Machine-learning estimates, not calculations

AlN (P63mc), Mo migration by the interstitial mechanism, wurtzite, charge +3 by estimated r2SCAN -> migration barrier 2.17 eV
α-quartz SiO2 (P3221), interstitial Na beside Sb replacing a Si atom by ML-estimated HSE06 (remark: shallow levels aren't counted) -> energy of the 0/-2 transition above the valence band top 7.08 eV
monoclinic HfO2, one Ba atom in place of a host Hf atom and interstitial K side by side by estimated HSE06 (remark: shallow levels aren't counted) -> +1/-1 level, VBM-referenced 1.39 eV
3C-SiC, N on C's site next to interstitial Co by ML-HSE06 -> binding energy of the +3 complex -1.19 eV
tungstenite (WS2) (P63/mmc), Nb on W's site next to interstitial Mn by surrogate HSE06 -> binding energy (positive if they attract) (between neutral defects) 1.92 eV
β-Si3N4, S at a site normally held by N adjacent to Nb substituting for Si by surrogate HSE06 (remark: shallow levels aren't counted) -> transition level below conduction band (+1/0) 2.65 eV
wurtzite GaN, Ga_i-H_i pair by surrogate HSE06 -> binding energy with the Fermi level at the valence band's top -0.98 eV
ZnTe (F-43m), Hf-on-Zn substitution immediately neighbouring F on the Te sublattice by estimated HSE06 -> energy released by the reaction F_Te(+1) + Hf_Zn(+2) → F_Te–Hf_Zn(+3) -0.31 eV
α-Al2O3, lithium on the aluminum site beside carbon substituting for aluminum by ML-predicted HSE06 (remark: shallow levels aren't counted) -> +3/+2 level, VBM-referenced 0.19 eV
rutile GeO2 (P42/mnm), first-neighbour pair formed by substitutional Y on the Ge site and P on the Ge sublattice by surrogate HSE06 -> neutral binding energy 3.99 eV
beta-Ga2O3 (C2/m), interstitial O with Zn substituting for Ga as its nearest neighbour by estimated HSE06 (remark: shallow levels aren't counted) -> position of the +1/0 level above the VBM 0.8 eV
tetragonal SrTiO3, substitutional Na on the Ti site and the Ba_Sr substitutional defect on neighbouring sites by surrogate HSE06 -> fixed-charge binding energy (q = -1) -0.03 eV
zinc-blende GaAs (F-43m), B on Ga's site next to Ta on Ga's site by estimated HSE06 -> binding energy (positive if they attract) (B_Ga(0) + Ta_Ga(+1) → B_Ga–Ta_Ga(+1)) 0.03 eV
InGaZnO4 (P2/m), nearest-neighbor pair of a Sc_Zn substitution and a Lu_In substitution, an ordered alloy by estimated HSE06 -> binding energy evaluated at the valence band's top 0.04 eV
rutile SnO2, complex formed by an interstitial vanadium atom and an interstitial nickel atom by ML-HSE06 hybrid DFT (remark: shallow levels aren't counted) -> (+1/0) defect level above the top of the valence band 2.59 eV
ZnSe (F-43m), Cr migration by the interstitial mechanism, zinc-blende, charge +2 by surrogate r2SCAN -> kinetic barrier to long-range diffusion 0.67 eV
zinc-blende GaSb, +1 state of interstitially diffusing Sc by ML-estimated r2SCAN -> migration energy 1.22 eV
ZrO2, K_int in the +1 charge state, tetragonal by estimated r2SCAN -> hopping barrier for long-range diffusion 1.61 eV
In0.5Ga0.5As, with In and Ga in alternate (001) planes (the real alloy is mostly random), V_Ga-Cu_i complex by ML-estimated HSE06 -> binding energy (positive if they attract) (between neutral defects) 1.58 eV
molybdenite (MoS2) (P63/mmc), extra F atom between lattice sites in the first coordination shell of Ga at a site normally held by Mo by ML-estimated HSE06 -> association energy for Ga_Mo(-1) + F_i(-1) → Ga_Mo–F_i(-2) -0.13 eV
sphalerite-type CdTe, Co interstitial immediately neighbouring C on the Te sublattice by ML-HSE06 -> binding energy with pair and constituents neutral 2.46 eV
TiO2, interstitial P atoms carrying total charge -1, anatase by surrogate HSE06 -> energy barrier for diffusion (excluding formation) 1.44 eV
B1 N1 (F-43m), vanadium at an interstitial site neighboring Ge substituting for B by ML-predicted HSE06 (remark: shallow levels aren't counted) -> (2+/+) defect level below the bottom of the conduction band 2.53 eV
bixbyite Y2O3, 1NN complex of the Fe interstitial with one Se atom in place of a host O atom by ML-HSE06 -> binding energy of the pair in charge state +2 0.52 eV